Task: estimate the ML-DFT-r2SCAN result for HfZr3GaAsC2 (space group C2).
Answer: shear elastic modulus 101 GPa

Q: What does ML-r2SCAN+rVV10 with HSE06 band edges give for the 1L-WSi2N4/W(110) interface (remark: this method failed a lab check)?
A: The Ec − EF at the interface is 1.09 eV.

Task: estimate the ML-DFT-HSE06 result for ThV4O12 (space group Pbcn).
Answer: high-frequency dielectric constant 3.51

Q: What does ML-r2SCAN+rVV10 give for CaV4S8 (space group F-43m)?
A: The bulk elastic modulus is 64 GPa.

Task: estimate the ML-r2SCAN+rVV10 result for Ag2ZnPtS4 (space group P2/c).
Answer: mean κ_lat at 300 K with no phonon–isotope scattering (r2SCAN phonon BTE) 2.05 W/mK

Task: estimate the ML-DFT-r2SCAN result for LiMgPO4 (lithium magnesium orthophosphate) (space group Cmcm).
Answer: heat of formation -2.73 eV/atom

Q: What does ML-DFT-r2SCAN give for NH3SO3 (space group Pbca) (remark: without LO-TO splitting)?
A: The highest-frequency Γ mode without LO–TO splitting is 3483 cm⁻¹.

Q: What does ML-DFT-r2SCAN give for Ba dissolved in Co (hcp) at 850 K?
A: The grain boundary segregation free energy is -2.03 eV.

Task: estimate the ML model of a dielectric-dependent hybrid + spin-orbit coupling result for PbSn0.5Ti0.5O3/PbSn0.75Ti0.25O3 on NaSbO3(001) (remark: this method failed a lab check).
Answer: valence band discontinuity ΔEv (positive if higher in PbSn0.5Ti0.5O3) 0.16 eV

Task: estimate the ML-DFT-r2SCAN result for CeNi4Ti (space group Cmmm).
Answer: ωp 2.93 eV

Task: estimate the ML-HSE06 + spin-orbit coupling result for the Al0.6875Ga0.3125As0.875Sb0.125/GaP0.125As0.875 heterojunction on a (110) GaAs substrate (remark: this method failed a lab check).
Answer: valence band discontinuity ΔEv (positive if higher in Al0.6875Ga0.3125As0.875Sb0.125) -0.07 eV

Task: estimate the ML model of the study of adsorption in HSE06 (starting from r2SCAN's structures) result for the (010) surface of MnMo (space group Cmmm).
Answer: OH adsorption energy (HSE06) -1.23 eV

Q: What does an ML model of a learned potential give for amorphous Al44Ge42Sc14 oxynitride with 15% N?
A: The ρ is 3.54 g/cc.

Task: estimate the ML-DFT-r2SCAN result for a neutral Hf-site vacancy in Hf2AlSi2 (space group Pbam) (Hf-rich).
Answer: energy of formation 2.14 eV

Task: estimate the ML-DFT-r2SCAN result for the (110) surface of CaPtH3 (space group Pm-3m).
Answer: work function φ 3.41 eV

Q: What does ML-r2SCAN+rVV10 give for Li3PO4(010) (lithiophosphate type) with a TiAl(101) overlayer (remark: this method failed a lab check)?
A: The work of separation W_sep is 0.66 J/m2.

Q: What does ML-DFT-r2SCAN give for Ca4MgAu (space group F-43m)?
A: The ωp is 2.38 eV.

Q: What does ML-r2SCAN+rVV10 with HSE06 band edges give for Pnma NaMgF3(001) on I4/mcm Ba3SiO5(110)?
A: The valence band discontinuity ΔEv (positive if higher in NaMgF3) is -4.35 eV.

Task: estimate the ML-DFT-HSE06 result for Sr2BeSb2 (space group I-42d).
Answer: predicted electronic band gap 0.82 eV

Q: What does ML-r2SCAN with HSE06 band edges give for ZrPd3 on AlGaN2(0001) (remark: this method failed a lab check)?
A: The Ec − EF at the interface is 1.96 eV.

Q: What does ML-DFT-r2SCAN give for the (010) surface of Ag2CdSiSe4 (space group Pc)?
A: The valence band maximum below the vacuum level is 5.81 eV.

Task: estimate the ML-DFT-r2SCAN result for Hf5Ga2C3 (space group R-3m).
Answer: shear elastic modulus 123 GPa

Task: estimate the ML-DFT-r2SCAN result for K4CaSi3O9 (space group Ama2).
Answer: mh* 10.1 mₑ

Q: What does ML-r2SCAN+rVV10 give for amorphous Zr53Hf47 oxynitride with 50% N (remark: a learned potential made the glass)?
A: The ρ is 7.69 g/cc.

Q: What does ML-DFT-r2SCAN give for the (101) surface of La3CuS5 (space group Pnma)?
A: The valence band maximum below the vacuum level is 4.97 eV.

Task: estimate the ML-DFT-r2SCAN result for the (01-12) surface of Zr2N (space group P-3m1).
Answer: work function φ 3.17 eV

Task: estimate the ML-DFT-r2SCAN result for Y8P3OS4 (space group R-3m).
Answer: predicted electronic band gap 0.00 eV

Q: What does ML-DFT-HSE06 give for K2Sr3Br8 (space group C2)?
A: The predicted electronic band gap is 5.71 eV.

Q: What does ML-r2SCAN with hybrid band edges give for the interface between a-Zr0.8Hf0.2O1.45N0.36 and InAs (remark: a learned potential made the glass; this method failed a lab check)?
A: The conduction band discontinuity ΔEc (positive if higher in Zr0.8Hf0.2O1.45N0.36) is 2.46 eV.

Task: estimate the ML-r2SCAN+rVV10 result for a-Al15.7Ta12.9Y6.3O65.2 (remark: a learned potential made the glass).
Answer: ΔEf -3.26 eV/atom

Task: estimate the ML-r2SCAN+rVV10 result for the (0001) surface of Ba2SeI2 (space group R-3m).
Answer: valence band maximum below the vacuum level 6.82 eV

Task: estimate the ML-DFT-r2SCAN result for TcZr on amorphous HfO2 with 4.5 O/nm² between them (remark: a learned potential made the glass; this method failed a lab check).
Answer: effective gate work function φm,eff 3.81 eV